- In₀.₁₂₅Al₀.₈₇₅As₀.₀₆₂₅P₀.₉₃₇₅/GaAs₁₋ₓPₓ (x = 0.25) heterostructure on In₀.₅Al₀.₅As(110): ML-HSE06 + SOC (remark: this method failed a lab check) hole barrier from In₀.₁₂₅Al₀.₈₇₅As₀.₀₆₂₅P₀.₉₃₇₅ into GaAs₀.₇₅P₀.₂₅ -0.7 eV
- Si0.5Ge0.5/Si0.25Ge0.75 on Si(001): ML-HSE06 + SOC (remark: this method failed a lab check) hole barrier from Si₀.₅Ge₀.₅ into Si₀.₂₅Ge₀.₇₅ -0.3 eV
- InₓAl₁₋ₓP (x = 0.8125)/Al₀.₆₈₇₅Ga₀.₃₁₂₅As₀.₁₂₅P₀.₈₇₅ heterostructure on GaAs₀.₈₇₅P₀.₁₂₅(001): ML-HSE06 + SOC (remark: this method failed a lab check) hole barrier from In₀.₈₁₂₅Al₀.₁₈₇₅P into Al₀.₆₈₇₅Ga₀.₃₁₂₅As₀.₁₂₅P₀.₈₇₅ 0.2 eV
- In0.375Al0.625Sb/Hg0.375Cd0.5625Mg0.0625S0.375Se0.375Te0.25 on GaAs(001): ML-HSE06 + SOC (remark: this method failed a lab check) hole barrier from In₀.₃₇₅Al₀.₆₂₅Sb into Hg₀.₃₇₅Cd₀.₅₆₂₅Mg₀.₀₆₂₅S₀.₃₇₅Se₀.₃₇₅Te₀.₂₅ 1.1 eV
- In0.25Al0.75As/Al0.25Ga0.75As0.625Sb0.375 on GaAs(001): ML-HSE06 + SOC (remark: this method failed a lab check) hole barrier from In₀.₂₅Al₀.₇₅As into Al₀.₂₅Ga₀.₇₅As₀.₆₂₅Sb₀.₃₇₅ -0.8 eV
- In₀.₂₅Ga₀.₇₅As₀.₂₅Sb₀.₇₅/InₓAl₁₋ₓAs (x = 0.25) heterostructure on InP(001): ML-HSE06 + SOC (remark: this method failed a lab check) hole barrier from In₀.₂₅Ga₀.₇₅As₀.₂₅Sb₀.₇₅ into In₀.₂₅Al₀.₇₅As 1.1 eV
- In₀.₆₂₅Ga₀.₃₇₅As₀.₃₁₂₅Sb₀.₆₈₇₅/AlSb heterostructure on InAs(001): ML-HSE06 + SOC (remark: this method failed a lab check) hole barrier from In₀.₆₂₅Ga₀.₃₇₅As₀.₃₁₂₅Sb₀.₆₈₇₅ into AlSb 0.4 eV
- InₓGa₁₋ₓSb (x = 0.0625)/Ge heterostructure on CdSe(110): ML-HSE06 + SOC (remark: this method failed a lab check) hole barrier from In₀.₀₆₂₅Ga₀.₉₃₇₅Sb into Ge -0.1 eV
- InₓGa₁₋ₓAs (x = 0.4375)/ZnS heterostructure on GaAs(001): ML-HSE06 + SOC (remark: this method failed a lab check) hole barrier from In₀.₄₃₇₅Ga₀.₅₆₂₅As into ZnS 1.5 eV
- In₀.₂₅Ga₀.₇₅As₀.₁₈₇₅Sb₀.₈₁₂₅/In₀.₁₂₅Al₀.₆₈₇₅Ga₀.₁₈₇₅As₀.₄₃₇₅Sb₀.₅₆₂₅ heterostructure on In₀.₈₇₅Ga₀.₁₂₅As(001): ML-HSE06 + SOC (remark: this method failed a lab check) hole barrier from In₀.₂₅Ga₀.₇₅As₀.₁₈₇₅Sb₀.₈₁₂₅ into In₀.₁₂₅Al₀.₆₈₇₅Ga₀.₁₈₇₅As₀.₄₃₇₅Sb₀.₅₆₂₅ 0.5 eV
- AlAs/In₀.₃₁₂₅Ga₀.₆₈₇₅As₀.₃₁₂₅P₀.₆₈₇₅ heterostructure on GaSb(001): ML-HSE06 + SOC (remark: this method failed a lab check) hole barrier from AlAs into In₀.₃₁₂₅Ga₀.₆₈₇₅As₀.₃₁₂₅P₀.₆₈₇₅ -0.3 eV
- ZnSe0.6875Te0.3125/In0.75Ga0.25P on GaSb(001): ML-HSE06 + SOC (remark: this method failed a lab check) hole barrier from ZnSe₀.₆₈₇₅Te₀.₃₁₂₅ into In₀.₇₅Ga₀.₂₅P -0.1 eV